Machine-learning estimates, not calculations

Formula; Symmetry; Case; Method; Result
monoclinic hafnium(IV) oxide; P2_1/c; K-C pair (K_i–C_O); ML-estimated HSE06; binding energy (energy cost of separating the pair) for C_O[+1] + K_i[+1] ⇌ (C_O–K_i)[+2] 0.11 eV
alpha-gallium mononitride; -; Sn-P pair (Sn_Ga–P_Ga); ML-HSE06; binding energy (energy cost of separating the pair) for neutral defects 0.45 eV